Surrogate-model predictions

CuAu(101) in contact with aluminum phosphate (10−12) (berlinite type) by ML-r2SCAN+rVV10 (remark: this method failed a lab check: a work of adhesion's change between two substrates) → ideal work of separation (W_sep) 0.58 J m⁻²
film of β-W(110) on silver hexafluoroantimonate (110) by ML-r2SCAN+rVV10 (remark: this method failed a lab check: work of separation) → separation work 3.32 J m⁻²
Hf(0001) on NbB(111) (CrB structure) by ML-r2SCAN+rVV10 (remark: this method has passed no lab check, and failed one on pairs that react) → ideal work of separation (W_sep) 4.71 J m⁻²
film of lanthanum fluorosulfide (001) on Ba3In2O6(001) by ML-r2SCAN+rVV10 → separation work 1.12 J m⁻²
film of vanadium diboride (10-12) on V3Ge(100) by ML-r2SCAN+rVV10 → separation work 4.28 J m⁻²
film of Co2MnGe(110) on potassium tantalate (110) by ML-r2SCAN+rVV10 (remark: this method failed a lab check: work of separation) → separation work 1.45 J m⁻²
Fm-3m NbN(100) on Pbcn Rh2S3(001) by ML-r2SCAN+rVV10 (remark: this method failed a lab check: work of separation) → separation work 1.75 J m⁻²
chromium(110) in contact with calcium carbonate (10−14) (calcite type) by ML-r2SCAN+rVV10 (remark: this method failed a lab check: a work of adhesion's change between two substrates) → ideal work of separation (W_sep) 1.06 J m⁻²
film of beryllium selenide (110) on uranium trioxide (110) by ML-r2SCAN+rVV10 → separation work 0.62 J m⁻²
film of NaHoS2(0001) on aluminum phosphide (111)A by ML-r2SCAN+rVV10 → separation work 0.83 J m⁻²
gold(001) in contact with sodium tantalate (010) (orthorhombic perovskite type) by ML-r2SCAN+rVV10 (remark: this method failed a lab check: a work of adhesion's change between two substrates) → ideal work of separation (W_sep) 0.62 J m⁻²
film of beryllium sulfide (110) on barium nickelate (10-10) by ML-r2SCAN+rVV10 → separation work 0.51 J m⁻²
film of copper diselenide (010) on tetragonal molybdenum dioxide (001) by ML-r2SCAN+rVV10 → separation work 0.96 J m⁻²
film of Ca2PI(0001) on zinc telluride (110) by ML-r2SCAN+rVV10 → separation work 0.15 J m⁻²
film of lanthanum oxyfluoride (100) on magnesium hydride (110) by ML-r2SCAN+rVV10 → separation work 0.69 J m⁻²
film of dirhodium phosphide (110) on silver indium selenide (101) by ML-r2SCAN+rVV10 (remark: this method failed a lab check: work of separation) → separation work 1.4 J m⁻²
film of potassium tetrachloropalladate(II) (001) on zinc thioaluminate (100) by ML-r2SCAN+rVV10 → separation work 0.3 J m⁻²
P6/mmm LaZn5(11-21) on P42/mnm TaO2(100) by ML-r2SCAN+rVV10 → separation work 1.14 J m⁻²
Pm-3m CoGa(111) on P63/mmc Pt2Si3(0001) by ML-r2SCAN+rVV10 → separation work 4.6 J m⁻²
R-3m RbLaO2(10-14) on R-3m KPrS2(10-14) by ML-r2SCAN+rVV10 → separation work 0.58 J m⁻²
film of tungsten disilicide (001) on lithium iodide (100) by ML-r2SCAN+rVV10 (remark: this method failed a lab check: work of separation) → separation work 0.31 J m⁻²
film of YIr2(110) on niobium-tin(110) by ML-r2SCAN+rVV10 → separation work 6.59 J m⁻²
F-43m SiC(100) on Fm-3m ZrO2(111) by ML-r2SCAN+rVV10 → separation work 3.04 J m⁻²
film of tungsten carbide (10-10) on B13C2(0001) by ML-r2SCAN+rVV10 → separation work 4.33 J m⁻²